Values estimated by a neural network for possibly hypothetical materials

crystal & method & remark & effective work function [eV] \\
\hline
crystalline Pb$_{3}$ZrC$_{4}$ deposited on amorphous ZrO$_{2}$ & ML-DFT (r2SCAN) & a learned potential made the glass; this method failed a lab check & 4.09 \\
Ir$_{3}$Sn deposited on amorphous Al$_{2}$O$_{3}$ & ML-DFT (r2SCAN) & a learned potential made the glass; this method failed a lab check & 4.67 \\
Mo$_{3}$Os deposited on amorphous Al$_{2}$O$_{3}$, with 7 interfacial O atoms per nm² & ML-DFT (r2SCAN) & a learned potential made the glass; this method failed a lab check & 4.93 \\
Ir$_{3}$Bi deposited on amorphous HfSiO$_{4}$ & ML-DFT (r2SCAN) & a learned potential made the glass; this method failed a lab check & 4.56 \\
largely disordered Y$_{3}$Mo deposited on amorphous Al$_{2}$O$_{3}$ & ML-DFT (r2SCAN) & a learned potential made the glass; this method failed a lab check & 3.27 \\
crystalline MoAlN$_{2}$ deposited on amorphous Al$_{2}$O$_{3}$, with 2 interfacial O atoms per nm² & ML-DFT (r2SCAN) & a learned potential made the glass; this method failed a lab check & 4.09 \\
Nb$_{3}$Al deposited on amorphous Al$_{2}$O$_{3}$, with 7 interfacial O atoms per nm² & ML-DFT (r2SCAN) & a learned potential made the glass; this method failed a lab check & 4.30 \\
Co$_{3}$Nb deposited on amorphous HfSiO$_{4}$ & ML-DFT (r2SCAN) & a learned potential made the glass; this method failed a lab check & 4.30 \\
Ti$_{3}$Sb deposited on amorphous Al$_{2}$O$_{3}$, with 2 interfacial O atoms per nm² & ML-DFT (r2SCAN) & a learned potential made the glass; this method failed a lab check & 3.78 \\
largely disordered LuTi deposited on amorphous ZrO$_{2}$, with 7 interfacial O atoms per nm² & ML-DFT (r2SCAN) & a learned potential made the glass; this method failed a lab check & 3.44 \\
largely disordered IrSr deposited on amorphous ZrO$_{2}$ & ML-DFT (r2SCAN) & a learned potential made the glass; this method failed a lab check & 3.54 \\
Be3W on amorphous HfO2 with 2 O/nm² between them & ML-DFT (r2SCAN) & a learned potential made the glass; this method failed a lab check & 3.78 \\
crystalline Nb3W on amorphous SiO2 & ML-DFT (r2SCAN) & a learned potential made the glass; this method failed a lab check & 4.01 \\
largely disordered OsZr deposited on amorphous ZrO$_{2}$ & ML-DFT (r2SCAN) & a learned potential made the glass; this method failed a lab check & 3.67 \\
crystalline TiWC$_{2}$ deposited on amorphous HfO$_{2}$, with 7 interfacial O atoms per nm² & ML-DFT (r2SCAN) & a learned potential made the glass; this method failed a lab check & 4.25 \\
crystalline NbPd deposited on amorphous HfO$_{2}$, with 4.5 interfacial O atoms per nm² & ML-DFT (r2SCAN) & a learned potential made the glass; this method failed a lab check & 4.29 \\